Predictions of a model fitted to DFT (not first-principles results).

Compound; Space group; Method; ion-clamped dielectric constant (r²SCAN)
Fr3SeBr; Pnma; ML-r²SCAN; 3.34